monoclinic La2PtSi2 (space group C2/m) was studied in ML-r²SCAN, where its largest intraband plasma frequency equals 2.26 eV.